ML-PBE0 predicts that CdHfO3 (R-3) (remark: without LO-TO splitting) has a highest Γ-point phonon frequency of 667 cm-1.
ML-r²SCAN predicts that tetragonal Al7Pt2Fe2 (I4/mmm) has a predicted bandgap of 0.00 eV.
ML-RPBE gives the (30-31) facet of hexagonal Co7Mn (P-6m2) an Ead of O using RPBE of -0.48 eV.
ML-r2SCAN and r2SCAN+rVV10 gives monoclinic Ge2P2Se6 (P21/c) an ε∞ of 9.0.